Estimates, from a fitted model

Columns: ML-estimated band gap [eV]; ML-estimated volume per atom [Å³]
Al$_{0.55}$Ga$_{0.45}$Sb is 1.3, 28.7
PtS$_3$ is 1.2, 19.19
YSb2S4Cl is 1.7, 24.2
SnSiTe$_3$ is 0.73, 31.3
Pb$_{0.92}$Ba$_{0.08}$Te$_{0.55}$Se$_{0.35}$S$_{0.1}$ is 0.42, 31.6
Cr$_{0.02}$Pb$_5$Cu$_{0.98}$Se$_4$Cl$_4$O$_{12}$ is 2.4, 18.27
Ba$_4$Ga$_2$Te$_2$S$_5$ is 2.3, 29.0
Ca2ZnBr2O2 is 4.5, 19.02
CuAg$_2$PS$_3$ is 2.3, 19.45
Ba6Al2SnSe11 is 2.2, 30.2
K2Co(SO4)2 is 4.0, 13.92
LuSc(GaO$_3$)$_2$ is 4.8, 11.67
CdGeS$_{1.36}$Se$_{2.64}$Tl$_2$ (I$\bar{4}$2m) is 1.7, 26.3
Ag$_2$S$_4$SiMg is 3.3, 21.3
CsGdGeSe4 is 2.4, 31.0
SOF$_2$ is 6.8, 16.27